Surrogate-model predictions

Calculations on SnO (001) with a CoAl (110) overlayer with ML-predicted r2SCAN+rVV10 (remark: this method failed a lab check: a work of adhesion's change between two substrates) yield a work of separation of 1.41 J/m².
Calculations on cubic Mo$_3$Ge (100) deposited on cubic ZrIr$_3$ (100) with ML-predicted r2SCAN+rVV10 yield a work of separation of 5.31 J/m².
Calculations on TiO$_2$ (110) [P4$_2$/mnm] deposited on monoclinic SrAl$_4$O$_7$ (001) with ML-predicted r2SCAN+rVV10 yield a work of separation of 2.26 J/m².
With ML-predicted r2SCAN+rVV10, we obtain for C2/m Sr2Ru3O10(100) on P63/mmc Os(10-10) a work of separation of 2.12 J/m².
With ML-predicted r2SCAN+rVV10, we obtain for orthorhombic RuGa$_2$ (010) deposited on hexagonal AlN (11$\bar{2}$0) a work of separation of 1.81 J/m².
With ML-predicted r2SCAN+rVV10, we obtain for cubic Nb$_3$Sn (110) deposited on brownmillerite-type Ca$_2$Al$_2$O$_5$ (010) (remark: this method failed a lab check: work of separation) a work of separation of 2.29 J/m².
Calculations on L10 NbIr (101) deposited on tetragonal Cr$_5$B$_3$ (112) with ML-predicted r2SCAN+rVV10 yield a work of separation of 5.05 J/m².
Calculations on KMgF$_3$ (110) with a CoAl (110) overlayer with ML-predicted r2SCAN+rVV10 (remark: this method failed a lab check: a work of adhesion's change between two substrates) yield a work of separation of 0.55 J/m².
With ML-predicted r2SCAN+rVV10, we obtain for hcp Os (0001) deposited on monoclinic TaSb$_2$ (10$\bar{1}$) a work of separation of 2.5 J/m².
With ML-predicted r2SCAN+rVV10, we obtain for monoclinic MoO$_2$ (010) deposited on rhombohedral NiS (10$\bar{1}$1) a work of separation of 1.57 J/m².
Calculations on bcc Cr (100) deposited on trigonal Ac$_2$O$_3$ (01$\bar{1}$1) with ML-predicted r2SCAN+rVV10 (remark: this method failed a lab check: work of separation) yield a work of separation of 1.01 J/m².
Calculations on antifluorite Mg$_2$Si (110) deposited on cubic MgRh$_2$O$_4$ (110) with ML-predicted r2SCAN+rVV10 yield a work of separation of 3.71 J/m².